Predictions of a model fitted to DFT (not simulated directly).

La3AlCrS7 [P1] by ML-r2SCAN (remark: without LO-TO splitting) -> maximum zone-center phonon frequency (no LO-TO splitting) 466 cm^-1
Pm-3m LuMg(100) on Immm Na2PtO2(001) by ML-r2SCAN+rVV10 (remark: this method failed a lab check) -> work of separation 1.97 J/m2
CdBr2 [P63mc] by ML-HSE06 -> predicted electronic band gap 4.02 eV
P-4m2 Ga2AsP(001) [zincblende (100)] on P42/mnm SnO2(100) by ML-r2SCAN+rVV10 with HSE06 band edges -> valence band offset of the film with respect to the substrate 3.19 eV
Ca4ThCO4 [P-3], (11-20) surface plane by ML-r2SCAN+rVV10 -> γ_surf 0.99 J/m2
fcc platinum, dilute Sn solute by ML-r2SCAN -> dissolution energy from the elemental solute -1.45 eV
orthorhombic BaTiO3(010) on top of HgCdTe2(100) [zincblende (110)] by ML-r2SCAN+rVV10 (remark: this method failed a lab check) -> work of separation 0.47 J/m2
K4CaF6 [R-3c] by ML-r2SCAN -> total (electronic + ionic) dielectric constant 6.47
AuMnSb2 [P-3m1] by ML-r2SCAN -> bulk modulus K 74 GPa
Im-3m W(100) on Cmcm Sr2Ta2O7(010) by ML-r2SCAN+rVV10 (remark: this method failed a lab check) -> work of separation 1.65 J/m2
IrRu6 [C2/m], (111) surface plane by ML-r2SCAN -> workfunction 4.86 eV
CaHf3Fe4O12 [Amm2] by ML-HSE06 -> predicted electronic band gap 1.43 eV
MgAu(110) on top of Bi(01-15) by ML-r2SCAN+rVV10 (remark: this method failed a lab check) -> work of separation 0.96 J/m2
SrPd2Ir [R-3m], (0001) surface plane by ML-r2SCAN -> γ_surf 1.08 J/m2
Sb(0001)/single-layer SnSe junction by ML-r2SCAN+rVV10 with HSE06 band edges (remark: this method failed a lab check) -> Schottky barrier height for electrons 0.89 eV
ScAl3(111) on K2Te(111) by ML-r2SCAN+rVV10 with HSE06 band edges (remark: this method failed a lab check) -> Schottky barrier height for electrons 0.95 eV
YbZnCl5 [P-1] by ML-r2SCAN -> total (electronic + ionic) dielectric constant 6.9
Lu4Pt2Ag [R-3m] by ML-r2SCAN -> plasma energy 3.86 eV
CsNb(SO4)2 [P-3] by ML-r2SCAN+U -> bulk modulus K 22.2 GPa
MoIr3N2O14 [P-1] by ML-HSE06 -> predicted electronic band gap 0.12 eV
interface of Hg0.125Mg0.875S0.75Se0.25 with In0.5625Ga0.4375P, strained to InP (001) by ML-HSE06+SOC (remark: this method failed a lab check) -> conduction band offset of the second layer with respect to the first layer -0.22 eV
a-Al2O3/largely disordered BaW interface, with 4.5 interfacial O atoms per nm² by ML-r2SCAN (remark: a learned potential made the glass) -> unrelaxed work of separation 2.25 J/m2
NpO(AsO4) [C2/c], at 300 K by ML-r2SCAN -> lattice contribution to thermal conductivity in the isotopically pure limit 4.3 W/m-K
AgTaO3/Sr0.5Pb0.5Sn0.75Ti0.25O3 on Na0.5Ag0.5SbO3(001) by an ML model of a dielectric-dependent hybrid+SOC (remark: this method failed a lab check) -> conduction band offset of the second layer with respect to the first layer 0.91 eV